Machine-learning estimates, not calculations

monoclinic HfO2 (space group P21/c), Ta_Hf-Li_i complex by surrogate HSE06 (remark: shallow levels aren't counted) → (0/-1) level measured from the valence band maximum 5.58 eV
zinc-blende AlAs (space group F-43m), Nb on Al's site next to Sn on Al's site by estimated HSE06 (remark: shallow levels aren't counted) → ε(+1/0) − E_V 1.83 eV
α-Al2O3, Sn on Al's site next to interstitial H by ML-predicted HSE06 (remark: shallow levels aren't counted) → transition level above valence band (+2/0) 4.45 eV
2H-AlN, complex of a Mn_Al substitution and a S atom occupying a N site by surrogate HSE06 (remark: shallow levels aren't counted) → transition level above valence band (+1/0) 1.79 eV
4H-SiC, Mg on Si's site next to Sb on Si's site by estimated HSE06 (remark: shallow levels aren't counted) → transition level above valence band (+1/0) 0.33 eV
baddeleyite (ZrO2), In substituting for Zr beside Ba in place of one Zr atom by ML-predicted HSE06 (remark: shallow levels aren't counted) → position of the -1/-3 level above the VBM 2.05 eV
CaF2 (space group Fm-3m), Nb on Ca's site next to O on F's site by ML-HSE06 (remark: shallow levels aren't counted) → thermodynamic charge transition level (-1/-2) from the valence band 9.1 eV
A-La2O3, As_O substitution paired with a N atom occupying an O site by ML-HSE06 (remark: shallow levels aren't counted) → +1/0 thermodynamic level (from VBM) 2.67 eV